ML-r2SCAN meta-GGA gives Ni2IrPt2(11-2) surface (C2/m, #12) a work function of 5.29 eV.

ML-r2SCAN meta-GGA predicts that O2ZrGa (I-43d) has a shear modulus of 41.9 GPa.

ML-r2SCAN meta-GGA predicts that the (111) face of GeO2 (germanium oxide) (Fdd2, #43) (from the bulk band edges) has an ionization energy of 9.36 eV.

ML-r2SCAN+rVV10 gives non-crystalline (HfO2)0.679(Ta2O5)0.235(ZrO2)0.086 (remark: a learned potential made the glass) a density of 8.58 g/cm³.

ML-r2SCAN+U gives BaSrFe4O7 (Cc) a bulk modulus of 91 GPa.

ML-r2SCAN+rVV10 gives a two-layer TaFe2Te2 slab (remark: this method failed a lab check) a work of separation of 0.370 J/m².

an ML model of the study of adsorption in HSE06+D4 (starting from r2SCAN's structures) predicts that TiCo8(110) surface (I4/mmm, #139) has an adsorption energy of O by HSE06+D4 of -1.34 eV.

ML-r2SCAN meta-GGA gives Ba6La2Al4O15 (Cc, #9) an energy of formation of -3.28 eV/atom.